# Neural-network predictions for real and hypothetical materials

[ML-DFT-r2SCAN] AlAu₂ (001) surface (Cm): adsorption energy E_ads of H at the r2SCAN level = -0.01 eV
[ML-RPBE] Ir₂Zn₃ (011̄1) surface (P3̄m1): RPBE-calculated carbon adsorption energy ΔE_C* = 2.38 eV
[ML-DFT-r2SCAN] Sc32C31 (Pm-3m), (100) surface: adsorption energy E_ads of F at the r2SCAN level = -2.86 eV
[ML-RPBE] Pt₆S₄Se₄ThY (001) surface (P2/m): RPBE-calculated nitrogen adsorption energy ΔE_N* = 1.10 eV
[ML-RPBE] Co₄O₅Si₃ (010) surface (Pca2₁): RPBE-calculated sulfur adsorption energy ΔE_S* = 0.02 eV
[ML-RPBE] PbSi₃Zr₂ (011) surface (Pmmn): RPBE-calculated oxygen adsorption energy ΔE_O* = -1.05 eV
[ML-DFT-r2SCAN] N₄RuZn₈ (110) surface (P4₁22): adsorption energy E_ads of F at the r2SCAN level = -1.14 eV
[an ML model of the study of adsorption in HSE06+D4 (starting from r²SCAN's structures)] AlPRb (011̄2) surface (P3̄m1): HSE06+D4 adsorption energy of nitrogen = -0.27 eV
[ML-RPBE] Os2LiSi (Fm-3m), (110) surface: RPBE-calculated chlorine adsorption energy ΔE_Cl* = -1.55 eV
[an ML model of the study of adsorption in HSE06 (starting from r²SCAN's structures)] Cu₃GaNi₂Pt₆Sc₄Sr₄ (201̄) surface (C2/m): OH adsorption energy (HSE06) = -1.63 eV
[ML-RPBE] Sc2Ir12Si7 (P-6), (11-20) surface: RPBE-calculated hydrogen adsorption energy ΔE_H* = -0.72 eV
[ML-DFT-r2SCAN] Bi₂GdLa (101̄0) surface (P3̄m1): adsorption energy E_ads of H at the r2SCAN level = -0.21 eV
[ML-RPBE] TiMoN (P4/nmm), (001) surface: RPBE-calculated oxygen adsorption energy ΔE_O* = 0.56 eV
[ML-DFT-r2SCAN] AlCr₄ (121) surface (I4/m): E_ads of OH (r2SCAN) = -1.68 eV
[an ML model of the study of adsorption in HSE06 (starting from r²SCAN's structures)] CuTe₃Y₄ (201) surface (Cmmm): CO adsorption energy (HSE06) = -1.79 eV
[ML-RPBE] C₁₁H₁₁N₃O₃ (101̄) surface (P2₁): RPBE-calculated oxygen adsorption energy ΔE_O* = 2.17 eV
[ML-RPBE] InMgZn₁₀ (001) surface (Pmmm): adsorption energy of COOH calculated with the RPBE functional = -0.39 eV
[an ML model of the study of adsorption in HSE06 (starting from r²SCAN's structures)] LiScZrTiSe6 (P312), (2-1-13) surface: CO adsorption energy (HSE06) = -0.65 eV
[ML-DFT-r2SCAN] ordered Cs₀.₅Rb₁.₅Ga₉B₃ (111) surface (Pm3̄m): E_ads of NH₃ (r2SCAN) = -0.83 eV
[an ML model of the study of adsorption in HSE06 (starting from r²SCAN's structures)] Br₅Cl₅Pb₃Se₄Th₂ (112) surface (C2/m): HSE06 ΔE_ads(O) = 1.61 eV
[an ML model of the study of adsorption in HSE06+D4 (starting from r²SCAN+rVV10's structures)] CaYSc8B3N7 (P2/m), (113) surface: HSE06+D4 adsorption energy of hydrogen = -1.23 eV
[ML-RPBE] MnSTe (111) surface (P1̄): adsorption energy of CO calculated with the RPBE functional = -0.18 eV
[ML-DFT-r2SCAN] RhZn₂ (010) surface (Cmcm): adsorption energy E_ads of S at the r2SCAN level = -1.23 eV
[an ML model of the study of adsorption in HSE06+D4 (starting from r²SCAN's structures)] AgBi₃Sn₃ (311̄) surface (C2/m): HSE06+D4 adsorption energy of hydrogen = 0.27 eV
[an ML model of the study of adsorption in HSE06+D4 (starting from r²SCAN+rVV10's structures)] SrTeSe2 (Cmc21), (221) surface: HSE06+D4 adsorption energy of sulfur = 0.00 eV
[ML-RPBE] ErFe₂Si₂ (001) surface (I4/mmm): adsorption energy of OH calculated with the RPBE functional = -1.63 eV
[ML-RPBE] Ba₃Ni₂O₆ (110) surface (I4/mmm): adsorption energy of OOH calculated with the RPBE functional = 3.43 eV
[an ML model of the study of adsorption in HSE06 (starting from r²SCAN's structures)] ordered Ga₀.₅Al₀.₅P (101̄0) surface (P3m1): HSE06 ΔE_ads(Cl) = -0.43 eV
[ML-DFT-r2SCAN] Co₂FeO₂ (110) surface (P4/mmm): adsorption energy E_ads of H at the r2SCAN level = -0.31 eV
[an ML model of the study of adsorption in HSE06+D4 (starting from r²SCAN's structures)] ordered SnTe₀.₂Se₀.₈ (110) surface (Cm): HSE06+D4 adsorption energy of hydrogen = 0.91 eV
[an ML model of the study of adsorption in HSE06 (starting from r²SCAN+rVV10's structures)] In3BSb4 (P-43m), (100) surface: HSE06 ΔE_ads(S) = -0.52 eV
[ML-DFT-r2SCAN] YPd5Sn (Pnma), (210) surface: adsorption energy E_ads of H at the r2SCAN level = -0.71 eV